At the ML-r2SCAN shifted to the HSE06 gap level, Li4Be3B6O14 in P21/c shows an Abbe no. of 87.